formula  symmetry  case  functional  remark  result
Sr$_x$Pb$_{1-x}$SnO$_3$ (x = 0.5)/KTaO$_3$ interface (substrate: SrTiO$_3$(001))  -  -  an ML model of a dielectric-dependent hybrid + SOC  this method failed a lab check  valence band offset of Sr$_{0.5}$Pb$_{0.5}$SnO$_3$ with respect to KTaO$_3$ 0.86 eV
4H-SiC covered by a-La$_{0.6}$Zr$_{0.4}$O$_{1.4}$  -  -  ML-r2SCAN with hybrid band edges  a learned potential made the glass; this method failed a lab check  conduction band discontinuity (La$_{0.6}$Zr$_{0.4}$O$_{1.4}$ minus 4H-SiC) 0.18 eV
LuTaO$_4$ (010)  P2/c  -  ML-DFT-r2SCAN  -  E$_{vac}$ − E$_{VBM}$ 8.07 eV
CaMn/a-Al$_2$O$_3$  -  -  ML-DFT-r2SCAN  a learned potential made the glass; this method failed a lab check  Φ$_m$,eff 3.27 eV
HgBeTe2  No. 112  -  ML-G0W0 with spin-orbit coupling  -  predicted band-gap energy 1.60 eV
Y4VRh12  Im-3m  -  ML-DFT-r2SCAN  -  shear modulus 71 GPa
amorphous SiO$_2$/HfO$_2$ interface modified by an oxide layer of 75 at.% Ho and 25 at.% In on a cation basis  -  -  ML-DFT-r2SCAN  a learned potential made the glass; this method failed a lab check; the HfO2 is largely crystalline  shift in threshold voltage -0.281 V
Sr$_2$Ge(100) (Pnma) covered by Ru(0001) (P6$_3$/mmc)  -  -  ML-r2SCAN+rVV10 with HSE06 band edges  this method failed a lab check  n-SBH 0.05 eV
Mg2La on SiGe(001)  -  -  ML-r2SCAN with HSE06 band edges  this method failed a lab check  n-SBH 0.35 eV
BaS3  P-421m  (101) surface  ML-DFT-r2SCAN  -  surface energy per unit area 0.41 J/m^2
As4Sr3  R-3m  (0001) surface  an ML model of the study of adsorption in HSE06+D4 (starting from r2SCAN's structures)  -  ΔE$_{ads}$(OH) at the HSE06-D4 level -0.59 eV
InAs$_{1-x}$Sb$_x$ (x = 0.125)/In$_{0.5625}$Al$_{0.3125}$Ga$_{0.125}$As$_{0.5}$Sb$_{0.5}$ interface (substrate: InAs(001))  -  -  ML-HSE06 + SOC  this method failed a lab check  conduction band offset of In$_{0.5625}$Al$_{0.3125}$Ga$_{0.125}$As$_{0.5}$Sb$_{0.5}$ with respect to InAs$_{0.875}$Sb$_{0.125}$ 0.67 eV